Estimates, from a fitted model

# ML-estimated mean atomic volume [Å³/atom]; ML-estimated formation enthalpy [eV per atom]; ML-estimated elastic modulus [gigapascals]; ML-estimated bulk modulus [GPa]; ML-estimated total thermal conductivity [W/(m K)]
Co$_{12}$Mg$_2$Sb$_7$: 15.47 -0.18 160 134 6.0
Hf$_3$K$_4$S$_{14}$: 24.3 -1.30 40 29.2 1.78
As$_2$Pd$_3$: 15.74 -0.44 80 135 14.3
Ti$_{4.974}$Pb$_{0.05}$Ge$_{2.44}$Ir$_{0.536}$: 16.12 -0.70 200 142 4.23
PdMnF$_6$: 12.61 -2.06 54 24.6 2.74
SiH$_{12}$Hg$_4$O$_2$Cl$_6$: 16.36 -0.67 14 13.5 0.53
CoTa$_2$Sr$_3$O$_9$: 12.78 -3.08 190 157 2.30
Rb4ZnBi2: 46.0 -0.46 14 13.2 0.80
ZrSe$_3$Co$_5$: 14.70 -0.52 140 119 1.84
Sn$_8$Pd$_{13}$Si$_3$: 17.32 -0.58 110 127 21.2
Rb3Sn0.01Pb0.99Cl5: 34.0 -1.87 17 13.3 0.51
Ca4Fe2H22CO20: 8.87 -1.57 53 49.0 1.69
GaRbH$_4$: 17.15 -0.23 15 10.1 2.04
Na3CoSe3: 24.5 -0.94 28 23.7 1.04
NiBa$_2$Te$_4$O$_{10}$F$_2$: 16.08 -1.90 64 46.0 1.14
Ta$_3$AgH$_2$O$_9$: 10.98 -2.37 160 159 1.76
CdPrF$_6$: 13.53 -3.30 64 60 1.44
V$_{15}$As$_2$W$_3$O$_{15}$: 11.03 -1.93 230 192 3.82
WHgCd$_2$S$_6$: 23.4 -0.54 42 33.3 0.75
monoclinic Na$_2$HgSi$_2$Se$_6$ (space group #9): 26.3 -0.74 29 24.8 0.61
AgAlCs$_2$F$_6$: 17.13 -3.06 49 44.7 0.87
In$_3$Nb: 20.9 -0.09 140 93 5.4
Pr$_3$Sb$_7$Ru$_3$: 23.5 -0.76 110 92 7.2
Ta$_3$Br$_7$Se: 25.6 -1.06 42 28.8 1.47